Approximate values: calculated results with some random noise added.

The approximate DFT (r2SCAN) functional places the partition energy (inside Si0.75Ge0.25 less inside Si) for a substitutional S impurity (Ge or Si site) at the Si0.75Ge0.25-on-Si(110) interface (1.19×10¹⁴ per cm²) (remark: the alloy is an ordered stand-in) at about -0.06 eV.
Entry for the yttrium–nitrogen complex (YZr–NO) in m-ZrO2: approximate hybrid DFT (HSE06) transition level above valence band (+4/+3) = 0.62 eV.
Density functional theory with approximate hybrid DFT (HSE06) puts the transition level above valence band (+4/+2) for the sulfur–sulfur complex (SO–SO) in baddeleyite-type HfO2 (remark: a level of S_O–S_O may be missing) at 1.4 eV.
Estimated transition level above valence band (+1/0) for an oxygen vacancy (VO) in rock-salt MgO (approximate DFT (r2SCAN)): about 3.53 eV.
Our approximate DFT (r2SCAN) estimate of the solute-vacancy binding energy (positive if they attract) for vacancy-mediated tantalum diffusion on the rhodium sublattice in cubic Rh (Fm-3m, fcc) is about -0.05 eV.
The predicted transition level above valence band (+1/0) for Se on Si's site next to Se on Si's site in diamond cubic Si (Fd-3m), using approximate DFT (r2SCAN), is 0.6 eV.
Evaluating the transition level above valence band (0/-2) for the hydrogen–strontium complex (H_i–Sr_La) in hexagonal La2O3 (P-3m1) with approximate hybrid DFT (HSE06) gives 3.92 eV.
The short answer is that the approximate r2SCAN (VASP, on a learned potential's structure, cutoff ev: 450, mesh ang: 32, semicore: True) segregation energy per defect for a Σ13(510) grain boundary in Mo with O in hole 1 and O for its roomy atom is -1.85 eV.
